Within ML-DD-RSH-CAM, substitutional strontium on the silver site in AgZn$_{6}$Al$_{17}$O$_{32}$ (P$\bar{4}$m2) (remark: further charges may be stable) is found to have a (0/-) CTL above the VBM of 6.08 eV.